Output of a DFT surrogate for known or invented materials:

ML-DFT (r2SCAN) run on monoclinic Ge₂₃O₄₈Ru in C2 finished: static dielectric constant = 6.7
an ML model of a dielectric-dependent hybrid + spin-orbit coupling run on LaScO₃/Ca₀.₅Pb₀.₅Hf₀.₅Sn₀.₅O₃ heterojunction, pseudomorphic on SrTiO₃(001) (remark: this method failed a lab check) finished: electron barrier from the first layer into the second = -1.04 eV
ML-DFT (r2SCAN) run on tetragonal AuPd₆Zr (001) in P4/mmm finished: surface energy = 1.46 J/m2
ML-r2SCAN, quasi-harmonic to first order run on rhombohedral Al₅Pt₂Sn₆Zn₅ in R-3m finished: mean linear thermal expansion at 300 K by r2SCAN = 13.9 10⁻⁶/K
ML-DFT (r2SCAN) run on monoclinic Ag₂Y₈Zn in C2/m finished: bulk modulus = 50.6 GPa
ML-r2SCAN+rVV10 with HSE06 band edges run on Fm-3m ErSb(100) on Fm-3m BaSe(100) (remark: this method failed a lab check; 4f levels left out) finished: electron barrier = 0.86 eV
ML-r2SCAN+rVV10 run on tetragonal SnO(001)/fcc Cu(100) interface, lattice match 3 (remark: this method failed a lab check) finished: work of separation = 1.37 J/m²
ML-r2SCAN+rVV10 run on tetragonal Mg₅N₁₀Sn₂Ti₃ in I-4 finished: formation energy = -1.11 eV/atom
ML-r2SCAN+rVV10 run on tetragonal TiSb₂(112)/cubic ScAuSn(100) interface (remark: this method failed a lab check) finished: work of separation = 1.64 J/m²
ML-HSE06 + spin-orbit coupling run on In₀.₆₈₇₅Ga₀.₃₁₂₅As₀.₈₁₂₅P₀.₁₈₇₅/In₀.₁₂₅Al₀.₃₇₅Ga₀.₅As₀.₁₈₇₅Sb₀.₈₁₂₅ heterojunction, pseudomorphic on ZnTe(001) (remark: this method failed a lab check) finished: electron barrier from the first layer into the second = 0.97 eV
ML-r2SCAN0 run on BaMgH3Br in Pnma finished: formation energy = -0.94 eV/atom
ML-r2SCAN+rVV10 run on bilayer NbNiTe5 (remark: this method failed a lab check) finished: work of separation = 0.351 J/m²
ML-DFT (r2SCAN) run on orthorhombic AgCrKO₄ in P2₁2₁2₁ finished: shear modulus = 14.1 GPa
ML-DFT (r2SCAN) run on tetragonal CoPt₈ (301) in I4/mmm finished: surface energy = 1.75 J/m2
ML-DFT (r2SCAN) run on cubic AgPdY₂ (311) in Fm-3m finished: surface energy = 1.16 J/m2
an ML model of a learned potential run on amorphous Se₈₁Ga₁₀Ge₉ finished: density = 4.18 g/cm³